Estimated by a model fitted to DFT

- β-Si3N4, C substituting for Si next to the C_Si substitutional defect: ML-HSE06 (remark: shallow levels aren't counted) E_C − ε(+1/0) 4.46 eV
- zircon, ZrSiO4, Be_Zr-Sc_Zr pair: surrogate HSE06 (remark: shallow levels aren't counted) transition level below conduction band (+1/0) 5.94 eV
- zinc-blende ZnS, P substituting for S beside Ga replacing a S atom: surrogate HSE06 (remark: shallow levels aren't counted) energy of the -1/-2 transition below the conduction band bottom 1.16 eV
- wurtzite AlN in P63mc, vacant nitrogen site beside manganese substituting for aluminum: ML-estimated HSE06 (remark: shallow levels aren't counted) transition level below conduction band (+2/+1) 4.45 eV
- β-Ga2O3, nearest-neighbor pair of zirconium at a gallium site and selenium on the oxygen site: ML-estimated HSE06 (remark: shallow levels aren't counted) transition level below conduction band (+5/+3) 3.7 eV
- m-HfO2, complex of Si occupying one Hf site and Sc at a site normally held by Hf at nearest-neighbour separation: surrogate HSE06 (remark: shallow levels aren't counted) distance of the +1/0 level below the conduction band 5.19 eV
- 4H-SiC, nearest-neighbor pair of interstitial C and F at a C site: ML-estimated HSE06 (remark: shallow levels aren't counted) CBM-referenced depth of ε(+2/+1) 3.01 eV
- rutile GeO2, Al substituting for Ge paired with an extra, interstitial Cl atom: surrogate HSE06 (remark: shallow levels aren't counted) depth of the 0/-2 level below the CBM 0.28 eV